Machine-learning estimates, not calculations

## HfO2 (Pca21), W on Hf's site next to interstitial Fe
surrogate HSE06 results
binding energy (positive if they attract) (W_Hf(-4) + Fe_i(0) → W_Hf–Fe_i(-4)): 1.11 eV